Estimates from a network trained on simulations for real and hypothetical materials (not first-principles results)

compound	space group	system	functional	E_surf [J/m²]
Pd₄Sb₃Sn	Pm, No. 6	(011) facet	ML-r²SCAN	0.79
La3Ta4Nb2N12	Cmcm	(010) surface	ML-r²SCAN	1.38
LiMo₂O₆	R3, No. 146	(0001) facet	ML-r²SCAN	0.59
AuO₁₆Ti₇	P1, No. 1	(110) facet	ML-r²SCAN	0.83
ordered Sn₃BeTe₃.₇₅S₀.₂₅	R3m, No. 160	(11-23) facet	ML-r²SCAN	0.22
Hf2ZnN2	Ibam	(101) surface	ML-r²SCAN	1.48
CeO₈Zr₃	I-42m, No. 121	(110) facet	ML-r²SCAN	1.34
Au₅Ca₃Cu₄Ge₃Zn₆	R-3m, No. 166	(10-14) facet	ML-r²SCAN	0.94
Bi₄O₁₂Zr₃	P-1, No. 2	(01-1) facet	ML-r²SCAN	0.66
HgLaPd	P-62m, No. 189	(20-21) facet	ML-r²SCAN	0.92
Ir₃Sc₂Zn	P-3m1, No. 164	(0001) facet	ML-r²SCAN	2.22
Cr₃Mg	Pm-3m, No. 221	(221) facet	ML-r²SCAN	1.53
Sn7Ge3	P-3	(0001) surface	ML-GGA-PBEsol	0.57
Ba₂₄I₂₉InSb₆	C2/m, No. 12	(001) facet	ML-r²SCAN	0.13
AcAl2SiGe2	P4/mmm	(100) surface	ML-r²SCAN	0.70
Mo₁₂NbO₄₈SbZr₄	P3, No. 143	(10-10) facet	ML-r²SCAN	0.52